Calculated results with some random noise added

m-HfO2, (Cu_i–C_O) defect complex by approximate HSE (remark: C_O–Cu_i(+7) may not be converged; the host may rearrange around C_O(+6); C_O(+6) may not be converged; a level of C_O–Cu_i may be missing) -> binding energy (positive if they attract) (C_O(+6) + Cu_i(+1) → C_O–Cu_i(+7)) -0.01 eV
rock-salt TiC (Fm-3m, #225), Vac_C-mediated B_C diffusion by approximate r²SCAN -> migration barrier (in all three dimensions) 2.46 eV
molybdenite (MoS2) (P63/mmc, #194), (N_S–Cl_S) defect complex by approximate HSE -> binding energy (positive if they attract) (Cl_S(+1) + N_S(-1) → Cl_S–N_S(0)) 0.83 eV
ZrHfO4 (Pc, #7), (Y_Zr–C_O) defect complex, an ordered alloy by approximate HSE -> binding energy (positive if they attract) (C_O(-2) + Y_Zr(-1) → C_O–Y_Zr(-3)) -0.9 eV
Si-I, (Sb_Si–As_Si) defect complex by approximate HSE -> transition level above valence band (+1/0) 0.83 eV
bixbyite In2O3, (Mg_In–Al_In) defect complex by approximate HSE (remark: the host may rearrange around Al_In–Mg_In(+2); the host may rearrange around Mg_In(+1)) -> binding energy (positive if they attract) (Al_In(+1) + Mg_In(+1) → Al_In–Mg_In(+2)) 0.34 eV
wurtzite AlN (P63mc, #186), (Zr_Al–S_N) defect complex by approximate HSE -> transition level below conduction band (+1/0) 1.36 eV
hexagonal La2O3 (P-3m1), interstitial O next to interstitial O by approximate HSE (remark: the host may rearrange around O_i(+2)) -> binding energy (positive if they attract) (Fermi level at the host's own trapped hole's level) -1.44 eV
diamond-cubic Ge (Fd-3m, #227), calcium hopping between interstitial positions, doubly positive by approximate r²SCAN -> migration barrier (in all three dimensions) 1.35 eV
c-BAs, (Vac_B–Si_As) defect complex by approximate HSE -> transition level above valence band (0/-1) 0.62 eV
α-Al2O3 (R-3c), C on O's site next to Ga on Al's site by approximate HSE -> transition level above valence band (-1/-2) 5.15 eV
monoclinic ZrO2, (F_i–La_Zr) defect complex by approximate HSE (remark: F_i can rearrange into a lower defect) -> binding energy (positive if they attract) (La_Zr(-1) + F_i(-1) → La_Zr–F_i(-2)) 0.31 eV
cubic Sc2O3 (Ia-3, #206), (Mg_Sc–F_O) defect complex by approximate HSE (remark: a level of F_O–Mg_Sc(-2) may be missing) -> binding energy (positive if they attract) (F_O(-1) + Mg_Sc(-1) → F_O–Mg_Sc(-2)) 0.3 eV
zinc-blende CdTe (F-43m, #216), As_Te by approximate HSE (remark: the host may rearrange around As_Te(+1)) -> transition level above valence band (+1/-1) 0.01 eV
3C-SiC (F-43m), O on C's site next to a vacancy of C by approximate HSE -> binding energy (positive if they attract) (between neutral defects) 2.07 eV
β-Ga2O3 (C2/m, #12), (H_i–Li_Ga) defect complex by approximate HSE (remark: the host may rearrange around Li_Ga–H_i(+2)) -> binding energy (positive if they attract) (Li_Ga(+1) + H_i(+1) → Li_Ga–H_i(+2)) 0.93 eV
antiferrodistortive TiSrO3, (Vac_Sr–Al_Ti) defect complex by approximate HSE (remark: sensitive to the host's soft mode; the perfect host can distort, which the reference lacks) -> binding energy (positive if they attract) (Al_Ti(-1) + v_Sr(-2) → Al_Ti–v_Sr(-3)) 0 eV
zincite (ZnO), (F_O–Al_Zn) defect complex by approximate HSE -> binding energy (positive if they attract) (Al_Zn(+1) + F_O(+1) → Al_Zn–F_O(+2)) -1 eV
TiO2 (P42/mnm), He migration by the interstitial mechanism, rutile, charge 0 by approximate HSE -> migration barrier (along [0 0 1]) 0.34 eV
2H-WSe2 (P63/mmc, #194), (Vac_Se–P_Se) defect complex by approximate HSE -> binding energy (positive if they attract) (P_Se(0) + v_Se(0) → P_Se–v_Se(0)) 0.26 eV
zinc-blende GaAs (F-43m, #216), (Si_As–Ga_As) defect complex by approximate HSE -> binding energy (positive if they attract) (Ga_As(+1) + Si_As(-1) → Ga_As–Si_As(0)) 0.4 eV
β-Si3N4, (C_Si–B_Si) defect complex by approximate HSE -> binding energy (positive if they attract) (B_Si(-1) + C_Si(0) → B_Si–C_Si(-1)) 0.06 eV
LiTaO3 (R3c), Cu migration by the interstitial mechanism, rhombohedral, charge +1 by approximate r²SCAN -> migration barrier (within the (0 0 1) plane) 0.86 eV
wurtzite GaN (P63mc, #186), (Vac_Ga–Ge_Ga) defect complex by approximate HSE -> transition level above valence band (-1/-2) 2.36 eV
zinc-blende InP (F-43m), P on In's site next to Si on In's site by approximate HSE -> transition level above valence band (+2/+1) 0.46 eV
2H-WS2, C_S by approximate HSE -> transition level above valence band (0/-1) 0.48 eV
rutile GeO2 (P42/mnm, #136), titanium hopping between interstitial positions, net charge +4 by approximate r²SCAN (remark: In r2SCAN a form with the displaced host atom further from the guest, or the host further rearranged, lies up to 0.3 eV below the lowest compact form) -> migration barrier (along [0 0 1]) 0.93 eV
zircon-type HfSiO4, (N_O–Al_Si) defect complex by approximate HSE (remark: the host may rearrange around Al_Si–N_O(+2)) -> binding energy (positive if they attract) (Al_Si(0) + N_O(+2) → Al_Si–N_O(+2)) 3.53 eV
bromellite (BeO), (F_O–B_Be) defect complex by approximate HSE (remark: B_Be–F_O can rearrange into a lower defect) -> binding energy (positive if they attract) (B_Be(-1) + F_O(0) → B_Be–F_O(-1)) 2.2 eV
rhombohedral LaAlO3 (R-3c), Ca on La's site next to Ca on La's site by approximate HSE -> transition level above valence band (-1/-2) 0.37 eV
ZrSiO4 (I41/amd), P on Si's site next to P on Si's site by approximate HSE -> transition level below conduction band (0/-2) 0.88 eV
hexagonal BN (P63/mmc, #194), gold hopping between interstitial positions, singly negative by approximate r²SCAN -> migration barrier (within the (0 0 1) plane) 0.31 eV